Estimated by a model fitted to DFT

[ML-predicted HSE06] wurtzite ZnO [P63mc], Cd on Zn's site next to Mn on Zn's site: binding energy (positive if they attract) (between neutral defects) = 0.13 eV
[ML-estimated HSE06] 2H-WS2 [P63/mmc], Re_W-Ti_W pair: charge-conserving binding energy for Re_W(+1) + Ti_W(-2) → Re_W–Ti_W(-1) = 0.98 eV
[estimated HSE06] Hf0.5Zr0.5O2 in hafnia's polar orthorhombic form, with Hf and Zr in alternate (001) planes, Ag_Zr-Br_O complex: binding energy with pair and constituents neutral = 5.83 eV
[ML-predicted HSE06] monoclinic ZrO2, Ba on Zr's site next to Sr on Zr's site: energy released by the reaction Ba_Zr(-2) + Sr_Zr(-2) → Ba_Zr–Sr_Zr(-4) = -0.33 eV
[surrogate r2SCAN] C [Fd-3m], Sb_C + V_C complex [+1], diamond-cubic: kinetic barrier to long-range diffusion = 10.56 eV
[ML-predicted HSE06] rhombohedral LaAlO3 [R-3c], Na-on-La substitution next to a single Cu interstitial (remark: shallow levels aren't counted): CBM-referenced depth of ε(+1/0) = 4.35 eV
[ML-predicted HSE06] polar orthorhombic HfO2, Be_i-C_i complex: binding energy (positive if they attract) (Fermi level at the host's own trapped hole's level) = -0.98 eV
[ML-estimated HSE06] 3C-SiC, Mg at a site normally held by C in the first coordination shell of B substituting for Si: binding energy, neutral complex from neutral partners = 3.06 eV
[estimated HSE06] wurtzite GaN [P63mc], F atom occupying a N site beside Ba replacing a Ga atom: pair binding energy at total charge -1 = 1.52 eV
[ML-HSE06] α-Al2O3 [R-3c], Li_Al substitutional defect paired with the O monovacancy at nearest-neighbour distance: pair binding energy at total charge 0 = 2.62 eV
[ML-HSE06] c-Si, In_Si-Mg_Si complex (remark: shallow levels aren't counted): transition level above valence band (+1/0) = 0.08 eV
[ML-predicted HSE06] zinc-blende InP, Zn on the In sublattice immediately neighbouring a single Ag atom replacing In (remark: shallow levels aren't counted): -1/-2 level relative to the VBM = 0.52 eV